# Approximate values from a learned model

an ML model of an optimally tuned hybrid with spin-orbit coupling run on Hf2SiSnOsRu3 in Pc, #7 finished: estimated band gap = 0.51 eV
an ML model of an optimally tuned hybrid with spin-orbit coupling run on Sn2SiSe4 in P21/c finished: estimated band gap = 2.16 eV
ML-HSE06 run on BeSb2O6 in P4_2/mnm, #136 finished: estimated band gap = 3.49 eV
ML-HSE06 run on GeH3Cl (monochlorogermane) in Cmc2_1, #36 finished: estimated band gap = 5.93 eV
ML-HSE06 run on CsPO4 in P-3, #147 finished: estimated band gap = 6.11 eV
ML-HSE06+D3 run on Sr2CdF6 in P-4m2, #115 finished: estimated band gap = 6.93 eV
ML-HSE06 run on Rb6GeTe3Pb8O9 in P2 finished: estimated band gap = 1.68 eV
ML-HSE06 run on MgGa2GeN4 in Pnma, #62 finished: estimated band gap = 3.44 eV